Estimated by a model fitted to DFT

ML-estimated HSE06 predicts that a P substitutional on Al adjacent to a S substitutional on N in wurtzite AlN (#186) has a binding energy (positive if they attract) (between neutral defects) of 1.96 eV.
ML-HSE06 gives a Bi substitutional adjacent to an interstitial vanadium atom in diamond cubic Si a binding energy (positive if they attract) (Fermi level at mid-gap) of -0.15 eV.
ML-HSE06 gives a F substitutional on O adjacent to a Mg substitutional on Zr in HfZrO4 (hafnium zirconium oxide) (#7) (ordered arrangement of the alloy atoms) a binding energy (positive if they attract) (between neutral defects) of 4.75 eV.
ML-predicted HSE06 gives Ge on Zn's site next to interstitial Cu in wurtzite ZnO (P63mc) a binding energy (positive if they attract) (Ge_Zn(+2) + Cu_i(+2) → Ge_Zn–Cu_i(+4)) of -1.76 eV.